Properties predicted by machine learning for real and hypothetical materials (not calculations)

Calculations on amorphous Al67Co19La8Zn6 oxynitride with 23% N with ML-r²SCAN+rVV10 (remark: a learned potential made the glass) yield a Young's modulus (Y) of 141 GPa.
With ML-r²SCAN+rVV10, we obtain for amorphous Sb51In9S40 (remark: a learned potential made the glass) a Young's modulus (Y) of 29.9 GPa.
With ML-r²SCAN+rVV10, we obtain for glassy Bi₈₅Se₉Sr₆ (remark: a learned potential made the glass) a Young's modulus (Y) of 27.8 GPa.
Calculations on glassy Al₀.₆₄Nb₀.₃₆O₁.₈₆ with ML-r²SCAN+rVV10 (remark: a learned potential made the glass) yield a Young's modulus (Y) of 122 GPa.